ML estimates for real and hypothetical materials (not calculations).

## chalcopyrite AgAlTe₂, (001) surface
ML-r²SCAN results
r²SCAN ΔE_ads(N): 1.1 eV

## ErNb₃Ga₅Ge₂C₄ in P4mm, tetragonal, (001) surface
ML-r²SCAN results
r2SCAN-calculated adsorption energy E_ads for H₂O: -0.6 eV

## Ta₃In₂Ga₃O₁₅ in P6̄2m, hexagonal, (101̄1) surface
an ML model of the study of adsorption in HSE06+D4 (starting from r2SCAN's structures) results
HSE06-D4 adsorption energy of CO: -0.9 eV

## Nb₅NiSn₃Ir₃ in P4̄, tetragonal, (113) surface
an ML model of the study of adsorption in HSE06 (starting from r2SCAN's structures) results
E_ads of N₂ (HSE06): -1.8 eV

## GaB in Pnma, orthorhombic, (001) surface
an ML model of the study of adsorption in HSE06+D4 (starting from r2SCAN's structures) results
HSE06-D4 adsorption energy of CO: -0.6 eV

## SrCuS₂ in P4/nmm, tetragonal, (100) surface
an ML model of the study of adsorption in HSE06+D4 (starting from r2SCAN+rVV10's structures) results
S adsorption energy (HSE06+D4): -0.1 eV

## ScFeCo2 in R-3m, (01-18) surface
an ML model of the study of adsorption in HSE06+D4 (starting from r2SCAN's structures) results
S adsorption energy (HSE06+D4): -3.3 eV

## Li2FeRuS4O in P213, (110) surface
ML-RPBE results
H adsorption energy (RPBE): -0.3 eV